Ca2N/monolayer SnSe2 junction; ML-r2SCAN+rVV10; ideal work of separation (unrelaxed): 2.68 J/m²
hexagonal Zr12Al3Ga3Pb7C8 [P-6m2, No. 187]; ML-r2SCAN; E_f: -0.63 eV/atom
I41/amd YVO4(100) on Fdd2 Y3Ge5(011); ML-r2SCAN+rVV10 (remark: this method failed a lab check); work per unit area to separate the interface into two free surfaces: 1.10 J/m²
PtSi(101)/BaSiO3(001) stack; ML-r2SCAN+rVV10 (remark: this method failed a lab check); work per unit area to separate the interface into two free surfaces: 0.95 J/m²
R-3m KDyS2(10-14) on Pmc21 AlInN2(100) [wurtzite (11-20)]; ML-r2SCAN+rVV10 (remark: this method failed a lab check); work per unit area to separate the interface into two free surfaces: 1.34 J/m²
Bi2NiO5 [P-1], (012) surface, from the bulk band edges; ML-HSE06; VBM depth below vacuum: 6.32 eV
Er5FeGe3 [P63/mcm], neutral Fe vacancy, Fe-rich; ML-r2SCAN; energy of formation: 0.01 eV
Lu4Zn6CdSe12O [P1], temperature: 300; ML-r2SCAN; directionally averaged lattice thermal conductivity κl at 300 K for a monoisotopic composition (Peierls–Boltzmann equation, r2SCAN): 1.78 W m⁻¹ K⁻¹
monoclinic C7H7ClN2O3 (100) surface [C2/c, No. 15], from the bulk band edges; ML-r2SCAN+U; VBM depth below vacuum: 5.70 eV
BaF2(110) deposited on ZrOS(110), coincidence cell 2; ML-r2SCAN+rVV10 with HSE06 band edges; valence band offset (BaF2 relative to ZrOS): -3.80 eV
bilayer Bi2Te2Se; ML-r2SCAN+rVV10 (remark: this method failed a lab check); energy per unit area required to separate the layers: 0.294 J/m²
CrHf on amorphous Al2O3 with 2 O/nm² between them; ML-r2SCAN (remark: a learned potential made the glass); work of separation W_sep without relaxation: 3.26 J/m²
Mn2AlGe2 [Cmcm]; ML-r2SCAN; plasma energy: 2.82 eV
LiCa6B2O9 [P-31m]; ML-r2SCAN; predicted band gap: 0.00 eV
hexagonal InMo3Se3 [P63/m, No. 176]; ML-r2SCAN (remark: without LO-TO splitting); maximum zone-center phonon frequency (no LO-TO splitting): 307 cm⁻¹
Sr2ZnTeO6 [P21/c]; ML-HSE06, on the structure from r2SCAN; optical permittivity ε_opt: 3.67